Surrogate-model predictions for real and hypothetical materials:

CuCdBeAlTe4 (I-4) by ML-HSE06 → predicted energy band gap 2.36 eV
ordered RbI0.5Br0.5 (R-3m) by ML-HSE06 → predicted energy band gap 4.84 eV
O3TlY (Pm-3m) by ML-HSE06 → predicted energy band gap 1.49 eV
ZnAl(HPO4)2(OH)·6H2O (P-1) by ML-HSE06 → predicted energy band gap 7.00 eV